Estimated by a model fitted to DFT

{"formula": "R3m NiS(11-20)/I4/mcm BaTe2(112) interface", "xc": "surrogate r²SCAN+rVV10", "remark": "this method failed a lab check: work of separation", "work of separation [J/m^2]": 0.7}
{"formula": "Fm-3m Cu(100)/Fd-3m LaMg2(111) interface", "xc": "surrogate r²SCAN+rVV10", "work of separation [J/m^2]": 2.44}
{"formula": "I4/mmm In(001)/Pm-3m KHgF3(110) interface", "xc": "surrogate r²SCAN+rVV10", "remark": "this method failed a lab check: work of separation", "work of separation [J/m^2]": 1.47}
{"formula": "Cmcm Pd3Te2(010)/I4_1/amd TiO2(112) interface", "xc": "surrogate r²SCAN+rVV10", "remark": "this method failed a lab check: work of separation", "work of separation [J/m^2]": 0.75}
{"formula": "P6/mmm VB2(10-11)/Fdd2 PdF4(110) interface", "xc": "surrogate r²SCAN+rVV10", "remark": "this method failed a lab check: work of separation", "work of separation [J/m^2]": 3.62}
{"formula": "Fm-3m ScAs(100)/P-3m1 Sm2O2Se(01-11) interface", "xc": "surrogate r²SCAN+rVV10", "remark": "this method failed a lab check: work of separation", "work of separation [J/m^2]": 1.05}
{"formula": "Fd-3m ZnCr2O4(100)/Pnma LaAsTe(001) interface", "xc": "surrogate r²SCAN+rVV10", "work of separation [J/m^2]": 1.83}
{"formula": "Fm-3m NbN(100)/P4/nmm SrHBr(001) interface", "xc": "surrogate r²SCAN+rVV10", "remark": "this method failed a lab check: work of separation", "work of separation [J/m^2]": 0.52}
{"formula": "Fm-3m Al(110) on P21/m MoTe2(001)", "xc": "surrogate r²SCAN+rVV10", "work of separation [J/m^2]": 0.63}
{"formula": "Fm-3m LaSe(100) on F-43m AlSb(100)", "xc": "surrogate r²SCAN+rVV10", "remark": "this method failed a lab check: work of separation", "work of separation [J/m^2]": 1.32}
{"formula": "P6/mmm LaGa2(10-11) on Pmn21 Cu2CdGeS4(010)", "xc": "surrogate r²SCAN+rVV10", "remark": "this method failed a lab check: work of separation", "work of separation [J/m^2]": 1.21}
{"formula": "Pm-3m YbHg(100) on P63/mmc AlTi4N3(0001)", "xc": "surrogate r²SCAN+rVV10", "work of separation [J/m^2]": 3.03}